LaRh₂/GaP(001) by ML-DFT (r2SCAN) → interfacial energy -0.33 J/m2
tantalum oxide triiodide (TaOI₃) [C2/m, no. 12], at 300 K by ML-r2SCAN+rVV10 → lattice thermal conductivity κ_pure of isotopically pure material 3.3 W m⁻¹ K⁻¹
BaSrIn₃ [Cmcm, no. 63], neutral Va_Sr, Sr-rich by ML-DFT (r2SCAN) → formation enthalpy 2.51 eV
C₁₆H₁₂ClPOSe [P-1, no. 2] by ML-r2SCAN+rVV10 → CBM effective mass 5.9 m_0